Surrogate-model predictions

Q: What does ML-estimated r2SCAN+rVV10 give for orthorhombic NiGe(011) covered by orthorhombic ZrSi(001)?
A: The separation work is 2.64 J/m2.

Q: What does ML-estimated r2SCAN+rVV10 give for cubic VH2(111) covered by cubic Na(110)?
A: The separation work is 0.91 J/m2.

Q: What does ML-estimated r2SCAN+rVV10 give for I4/mcm Hf2Ge(112) on Fd-3m LuIr2(111)?
A: The separation work is 5.24 J/m2.

Task: estimate the ML-estimated r2SCAN+rVV10 result for hexagonal Ti2AlC(0001) covered by monoclinic CuAl(10-1).
Answer: separation work 3.74 J/m2

Task: estimate the ML-estimated r2SCAN+rVV10 result for Pm-3m HoRh(111) on F-43m InP(111)B (remark: this method failed a lab check: work of separation).
Answer: separation work 3.21 J/m2

Q: What does ML-estimated r2SCAN+rVV10 give for trigonal PtTe2(0001) covered by tetragonal MnPd(001)?
A: The separation work is 1.78 J/m2.

Task: estimate the ML-estimated r2SCAN+rVV10 result for cubic KH(110) covered by cubic PtAl(110) (remark: this method failed a lab check: work of separation).
Answer: separation work 1.11 J/m2

Task: estimate the ML-estimated r2SCAN+rVV10 result for orthorhombic RbO(001) covered by hexagonal LaCu2(10-10) (remark: this method failed a lab check: work of separation).
Answer: separation work 0.45 J/m2

Q: What does ML-estimated r2SCAN+rVV10 give for cubic PrHg(111) covered by cubic YB12(111)?
A: The separation work is 3.41 J/m2.

Task: estimate the ML-estimated r2SCAN+rVV10 result for P6/mmm YCo5(11-21) on Fm-3m Al(110).
Answer: separation work 3.73 J/m2

Task: estimate the ML-estimated r2SCAN+rVV10 result for the NiAl(110)–TiSi-terminated Ti5Si3(0001) (Mn5Si3 structure) interface (remark: this method has passed no lab check, and failed one on pairs that react).
Answer: ideal work of separation (W_sep) 2.8 J/m2

Q: What does ML-estimated r2SCAN+rVV10 give for orthorhombic ScAlO3(001) covered by cubic Cs2TeCl6(110)?
A: The separation work is 0.36 J/m2.

Q: What does ML-estimated r2SCAN+rVV10 give for hexagonal NbB2(0001) covered by cubic SrHg(111)?
A: The separation work is 2.64 J/m2.

Q: What does ML-estimated r2SCAN+rVV10 give for monoclinic Ti8Se3(001) covered by cubic NbIr3(110)?
A: The separation work is 4.8 J/m2.

Task: estimate the ML-estimated r2SCAN+rVV10 result for cubic Th3Sb4(110) covered by tetragonal VNi3(112) (remark: this method failed a lab check: work of separation).
Answer: separation work 2.67 J/m2

Q: What does ML-estimated r2SCAN+rVV10 give for orthorhombic Cr3C2(001) covered by cubic LaPt2(111)?
A: The separation work is 3.02 J/m2.

Q: What does ML-estimated r2SCAN+rVV10 give for Cmcm BaPd(010) on P4/mmm Sr2Nb5O9(001)?
A: The separation work is 0.91 J/m2.

Q: What does ML-estimated r2SCAN+rVV10 give for F-43m SiGe(110) on I-42d CuAlSe2(110)?
A: The separation work is 1.74 J/m2.

Task: estimate the ML-estimated r2SCAN+rVV10 result for TaN(10-10) (P-62m) covered by orthorhombic Ru2Si(001).
Answer: separation work 4.39 J/m2

Task: estimate the ML-estimated r2SCAN+rVV10 result for the La(111)–Ta-terminated Ta2AlC(0001) (211 MAX structure) interface (remark: this method has passed no lab check, and failed one on pairs that react).
Answer: ideal work of separation (W_sep) 3.13 J/m2

Q: What does ML-estimated r2SCAN+rVV10 give for tetragonal MnF2(100) covered by cubic SrPd2(111) (remark: this method failed a lab check: work of separation)?
A: The separation work is 1.19 J/m2.

Task: estimate the ML-estimated r2SCAN+rVV10 result for tetragonal Cu2HgGeS4(110) covered by cubic ThN(111) (remark: this method failed a lab check: work of separation).
Answer: separation work 3.12 J/m2

Q: What does ML-estimated r2SCAN+rVV10 give for cubic Ir(100) covered by tetragonal Zr9S2(001)?
A: The separation work is 6.13 J/m2.

Q: What does ML-estimated r2SCAN+rVV10 give for cubic ThP(100) covered by cubic YB6(110)?
A: The separation work is 2.08 J/m2.